Estimates from a network trained on simulations for known or invented materials:

Gd(SH)S (R3̄m, no. 166) was studied in ML-r2SCAN+rVV10 shifted to the HSE06 gap, where its predicted onset energy in excess of the band gap Eg equals 0.343 eV. Within ML-r2SCAN+rVV10 shifted to the HSE06 gap, MnPt₃S₈ (R3̄m, no. 166) is found to have a predicted onset energy in excess of the band gap Eg of 0.182 eV. Na4CrTi3O8 (R3m) was studied in ML-r2SCAN shifted to the HSE06 gap, where its predicted onset energy in excess of the band gap Eg equals 0.183 eV. Rb2CaV2Fe2O14 (P-1) was studied in ML-r2SCAN+U shifted to the HSE06 gap, where its predicted onset energy in excess of the band gap Eg equals 0.028 eV.